ML-r²SCAN gives Ac3AlB2N14 (P21/c) a ν of 0.301.
ML-r²SCAN predicts that the scandium vanadium chromium silicide Sc₆V₄Cr₁₂Si₇ (P4mm) has a ν of 0.218.
ML-r2SCAN+U gives Ca4ZnO6 (R-3c) a ν of 0.292.
ML-r2SCAN+rVV10 gives In₂S₂Te (P3̄m1) a ν of 0.294.
ML-r2SCAN+U gives AsCrLaO₆ (Cc) a ν of 0.325.
ML-r²SCAN predicts that Sr3Sc2C (Cmmm) has a ν of 0.264.
ML-r²SCAN predicts that Ca₃HfPt₄ intermetallic (I4/mmm) has a ν of 0.328.
ML-r²SCAN predicts that ZrAuAl intermetallic (P6̄m2) has a ν of 0.265.
ML-r²SCAN gives Ag₇AuSi₄Y₂ (P4/nmm) a ν of 0.346.
ML-r2SCAN+U gives CaLaMnO₆Ta (P2₁) a ν of 0.305.
ML-r²SCAN gives the palladium tantalum oxide PdTa₂O₇ (C2/c) a ν of 0.298.
ML-r²SCAN predicts that the yttrium rhodium germanide YRhGe₃ (I4mm) has a ν of 0.343.